Within ML-r2SCAN+rVV10, CuTe (001) with a SrHg (100) overlayer (remark: this method failed a lab check) is found to have a work of separation of 1.31 J/m2.
Within ML-r2SCAN+rVV10, CdO (100) with a Mg (10-10) overlayer (remark: this method failed a lab check) is found to have a work of separation of 1.94 J/m2.
Within ML-r2SCAN+rVV10, CdZnTe2 (100) [zincblende (110)] with a HoRh (110) overlayer (remark: this method failed a lab check) is found to have a work of separation of 1.59 J/m2.
Within ML-r2SCAN+rVV10, cubic LaAlO3 (110) with a Pt (111) overlayer (remark: this method failed a lab check) is found to have a work of separation of 1.47 J/m2.
Within ML-r2SCAN+rVV10, Ca4As2O (001) with a LiCoO2 (0001) overlayer (remark: this method failed a lab check) is found to have a work of separation of 1.27 J/m2.
I4/mmm ZrAl3(001) on C2/m CuAl(001) was studied in ML-r2SCAN+rVV10 (remark: this method failed a lab check), where its work of separation equals 3.01 J/m2.
Within ML-r2SCAN+rVV10, CdZnTe2 (112) [zincblende (110)] with a Cr2AlC (10-10) overlayer (remark: this method failed a lab check) is found to have a work of separation of 0.79 J/m2.
Within ML-r2SCAN+rVV10, IrGe (001) with a NaHF2 (01-12) overlayer (remark: this method failed a lab check) is found to have a work of separation of 0.39 J/m2.
ZnTe (110) with a Rb2S (111) overlayer was studied in ML-r2SCAN+rVV10 (remark: this method failed a lab check), where its work of separation equals 0.17 J/m2.
GaP (111)A with a Nb3Se4 (10-10) overlayer, fit 2 was studied in ML-r2SCAN+rVV10 (remark: this method failed a lab check), where its work of separation equals 1.19 J/m2.
Dy2O2Te (102) with a Ho (0001) overlayer was studied in ML-r2SCAN+rVV10 (remark: this method failed a lab check), where its work of separation equals 1.58 J/m2.
Ta2C (0001) with an YAg (100) overlayer was studied in ML-r2SCAN+rVV10 (remark: this method failed a lab check), where its work of separation equals 3.46 J/m2.
Within ML-r2SCAN+rVV10, P21/m ZrS3(001) on Fm-3m LaSe(100) (remark: this method failed a lab check) is found to have a work of separation of 1.53 J/m2.
Within ML-r2SCAN+rVV10, Pnma CoB(001) on I-42d CuInSe2(101) (remark: this method failed a lab check) is found to have a work of separation of 1.62 J/m2.
Within ML-r2SCAN+rVV10, F-43m CuCl(100) on Pnna GeAsSe(001) (remark: this method failed a lab check) is found to have a work of separation of 0.40 J/m2.
Cu3Au (111) with a Sr2Sn (100) overlayer was studied in ML-r2SCAN+rVV10 (remark: this method failed a lab check), where its work of separation equals 1.53 J/m2.
YSi (111) with a SrS (100) overlayer was studied in ML-r2SCAN+rVV10 (remark: this method failed a lab check), where its work of separation equals 0.76 J/m2.
Ca2SnO4 (010) with a Xe (110) overlayer was studied in ML-r2SCAN+rVV10 (remark: this method failed a lab check), where its work of separation equals 0.22 J/m2.
Fe2O3 (0001) with a Tb (10-11) overlayer was studied in ML-r2SCAN+rVV10 (remark: this method failed a lab check), where its work of separation equals 4.84 J/m2.
Within ML-r2SCAN+rVV10, P6/mmm SrAg5(0001) on Cmcm InBr(010) (remark: this method failed a lab check) is found to have a work of separation of 0.72 J/m2.
Within ML-r2SCAN+rVV10, TiO2 (110) (P42/mnm) with a Li (110) overlayer, fit 2 (remark: this method failed a lab check) is found to have a work of separation of 2.28 J/m2.
Pnma SrHfO3(010) on I4/m Nb5Te4(110) was studied in ML-r2SCAN+rVV10 (remark: this method failed a lab check), where its work of separation equals 0.92 J/m2.
Cmcm BaPdS2(110) on R-3m RbTbS2(10-14) was studied in ML-r2SCAN+rVV10 (remark: this method failed a lab check), where its work of separation equals 0.51 J/m2.
Within ML-r2SCAN+rVV10, BAs (110) with a Cu (100) overlayer (remark: this method failed a lab check) is found to have a work of separation of 2.02 J/m2.